These calculated values have been blurred a little, so none is exact.

Using approximate r2SCAN, we find that the impurity energy at the interface relative to the Ge interior for the Ge/Si(001) heterojunction with Se on an interfacial Ge or Si site (0.84·10¹⁴ at./cm²) is about -0.03 eV.
As for Sb in place of N at the interface of Al0.25Ga0.75N on GaN(0001) (2.85×10¹⁴ per cm²), the impurity segregation energy (interface minus bulk GaN) with approximate HSE06 comes out at 0.0 eV.
Note that the approximate r2SCAN impurity segregation energy (interface minus bulk Si0.5Ge0.5) for Se replacing Ge or Si at the interface between Si0.5Ge0.5 and the Si(110) substrate (0.6·10¹⁴ at./cm²) (remark: the alloy is an ordered stand-in) is about 0.04 eV.
The impurity segregation energy (interface minus bulk In0.5Ga0.5As) for Sn substituting for Al, Ga or In at the In0.5Al0.5As/In0.5Ga0.5As(001) interface (1.44·10¹⁴ at./cm²), according to approximate r2SCAN, is 0.0 eV.
Note on an interstitial hydrogen impurity at the film-substrate interface of Si0.5Ge0.5 on Si(111) (0.65·10¹⁴ at./cm²) (remark: the alloy is an ordered stand-in): impurity segregation energy (interface minus bulk Si0.5Ge0.5) with approximate r2SCAN is 0.0 eV.
The approximate r2SCAN data give the impurity segregation energy (interface minus bulk GaN) for substitutional Se on the N site at the In0.25Ga0.75N/GaN(0001) interface (0.95·10¹⁴ at./cm²) as about -0.88 eV.
With approximate r2SCAN, the impurity energy at the interface relative to the Ge interior for GaAs on Ge(110) with Al incorporated on Ge sites at the interface (1.46·10¹⁴ at./cm²) is about -0.15 eV.
Using approximate HSE06, we find that the impurity energy at the interface relative to the Ge interior for substitutional Be on Ge or Si sites at the Si0.5Ge0.5/Ge(001) interface (1.55·10¹⁴ at./cm²) (remark: the alloy is an ordered stand-in) is about 0.14 eV.
Approximate r2SCAN impurity segregation energy (interface minus bulk In0.5Al0.5As) for substitutional N on the As site at the In0.5Al0.5As/In0.5Ga0.5As(001) interface (1.44·10¹⁴ at./cm²): about 0.0 eV.
The approximate r2SCAN value of the impurity energy at the interface relative to the Si interior for S replacing Ge or Si at the interface between Si0.75Ge0.25 and the Si(110) substrate (1.19·10¹⁴ at./cm²) (remark: the alloy is an ordered stand-in) is about -0.1 eV.
Result for Pb in place of Ge or Si at the interface of Si0.75Ge0.25 on Si(001) (1.69×10¹⁴ per cm²) (remark: the alloy is an ordered stand-in), approximate r2SCAN level, impurity segregation energy (interface minus bulk Si0.75Ge0.25): 0.00 eV.
For GaP on Si(001) with Se incorporated on Si sites at the interface (1.69·10¹⁴ at./cm²), approximate r2SCAN gives the impurity energy at the interface relative to the Si interior as about -0.17 eV.
What does approximate r2SCAN give for the impurity segregation energy (interface minus bulk GaAs) of the Ge-on-Ga or Ge-on-In substitutional defect at the interface of In0.5Ga0.5P on (001) GaAs (0.78·10¹⁴ at./cm²)? about 0.0 eV.
For a system consisting of Ga replacing Ge or Si at the interface between Si0.5Ge0.5 and the Si(111) substrate (1.95·10¹⁴ at./cm²) (remark: the alloy is an ordered stand-in), the approximate HSE06 impurity segregation energy (interface minus bulk Si0.5Ge0.5) is 0.10 eV.
In the approximate HSE06 description of the Ge/Si(111) heterojunction with B on an interfacial Ge or Si site (1.95·10¹⁴ at./cm²), the impurity energy at the interface relative to the Si interior is about -0.59 eV.
